Estimated by a model fitted to DFT

With estimated HSE06, we obtain for Mg substituting for Si adjacent to the Be-on-Si substitution in α-quartz SiO2 (remark: shallow levels aren't counted) a -3/-4 level, VBM-referenced of 5.02 eV.
With estimated HSE06, we obtain for the Si_Hf substitutional defect directly beside one As atom in place of a host O atom in m-HfO2 (remark: shallow levels aren't counted) a E(-1/-3) − E_VBM of 5.47 eV.
Calculations on substitutional Mg on the Ga site next to a single Mn interstitial in beta-Ga2O3 (C2/m) with ML-HSE06 (remark: shallow levels aren't counted) yield a 0/-1 level relative to the VBM of 4.03 eV.
With estimated HSE06, we obtain for As on N's site next to Si on N's site in β-Si3N4 (remark: shallow levels aren't counted) a ε(+2/+1) above the valence band maximum of 0.9 eV.